Machine-learning estimates, not calculations

When Pt3Ge2 (100)/SrSn2As2 (0001) is calculated with ML-r2SCAN+rVV10, the separation work is 1.7 J/m^2. When MgB2 (0001)/MgSiAs2 (100) is calculated with ML-r2SCAN+rVV10 (remark: this method failed a lab check: work of separation), the separation work is 2.1 J/m^2. When R-3c TeO3(0001) on P3121 GaPO4(0001) is calculated with ML-r2SCAN+rVV10, the separation work is 2.4 J/m^2. When ScSe (100)/MgAu (111) is calculated with ML-r2SCAN+rVV10, the separation work is 1.2 J/m^2.